U₅Ge₈B₁₂Pt₅ (No. 119) was studied in ML-r2SCAN, where its 400–700 nm absorption cross section per volume of a sphere in water in the small-particle limit equals 13 μm²/μm³.
Within ML-r2SCAN, CsY3Sn3Pd3Pt8 (C2) is found to have a 400–700 nm absorption cross section per volume of a sphere in water in the small-particle limit of 17 μm²/μm³.
Y3Bi4Ga2 (P-3m1) was studied in ML-r2SCAN, where its 400–700 nm absorption cross section per volume of a sphere in water in the small-particle limit equals 12 μm²/μm³.
Ca₂Cu₂Ga (No. 71) was studied in ML-r2SCAN, where its 400–700 nm absorption cross section per volume of a sphere in water in the small-particle limit equals 33 μm²/μm³.
Within ML-r2SCAN+rVV10, CaZn₇CoSi₂As₉ (No. 143) is found to have a 400–700 nm absorption cross section per volume of a sphere in water in the small-particle limit of 6.9 μm²/μm³.
YbAu₂Si₂ (No. 139) was studied in ML-r2SCAN, where its 400–700 nm absorption cross section per volume of a sphere in water in the small-particle limit equals 15 μm²/μm³.
Zn₁₄Ni₈Pd₈Pt₉ (No. 143) was studied in ML-r2SCAN, where its 400–700 nm absorption cross section per volume of a sphere in water in the small-particle limit equals 18 μm²/μm³.
Within ML-r2SCAN, GaCu2Al9 (P6/mmm) is found to have a 400–700 nm absorption cross section per volume of a sphere in water in the small-particle limit of 4.8 μm²/μm³.